A fitted model's guesses for real and hypothetical materials

Al-Si-O-N glass (cation ratio Al:Si = 54:46, N/(N+O) = 0.25) by ML-r²SCAN with HSE06's shift (remark: a learned potential made the glass; this method failed a lab check) => estimated Eg (Tauc) 5.4 eV
ZrAlSiOx glass (Zr:Al:Si = 78:13:9) by ML-r²SCAN with HSE06's shift (remark: a learned potential made the glass; this method failed a lab check) => estimated Eg (Tauc) 5.2 eV
Ta₀.₄₆Ga₀.₃₄Si₀.₁Ti₀.₁Ox glass by ML-r²SCAN with HSE06's shift (remark: a learned potential made the glass; this method failed a lab check) => estimated Eg (Tauc) 4.6 eV
amorphous Ti43Ge35Ta22 oxide by ML-r²SCAN with HSE06's shift (remark: a learned potential made the glass; this method failed a lab check) => estimated Eg (Tauc) 4.4 eV
Ti₀.₆Hf₀.₂Y₀.₂Ox glass by ML-r²SCAN with HSE06's shift (remark: a learned potential made the glass; this method failed a lab check) => estimated Eg (Tauc) 4.2 eV
Nb–Sb glass (54 at.% Nb and 46 at.% Sb) by ML-r²SCAN with HSE06's shift (remark: a learned potential made the glass; this method failed a lab check) => estimated Eg (Tauc) 2.0 eV
Pb–Sb–S glass (63 at.% Pb, 13 at.% Sb and 24 at.% S) by ML-r²SCAN with HSE06's shift (remark: a learned potential made the glass; this method failed a lab check) => estimated Eg (Tauc) 0.9 eV
Y₀.₅₈Si₀.₄₂Ox glass by ML-r²SCAN with HSE06's shift (remark: a learned potential made the glass; this method failed a lab check) => estimated Eg (Tauc) 6.1 eV
Hf₀.₆₇Al₀.₂₁Si₀.₁₂Ox glass by ML-r²SCAN with HSE06's shift (remark: a learned potential made the glass; this method failed a lab check) => estimated Eg (Tauc) 5.7 eV
amorphous Co82B18 oxide by ML-r²SCAN with HSE06's shift (remark: a learned potential made the glass; this method failed a lab check) => estimated Eg (Tauc) 3.7 eV
La₀.₇₃Ta₀.₂₇Ox glass by ML-r²SCAN with HSE06's shift (remark: a learned potential made the glass; this method failed a lab check) => estimated Eg (Tauc) 5.1 eV
Si₀.₄₆Hf₀.₃₂Mg₀.₂₂Ox glass by ML-r²SCAN with HSE06's shift (remark: a learned potential made the glass; this method failed a lab check) => estimated Eg (Tauc) 6.1 eV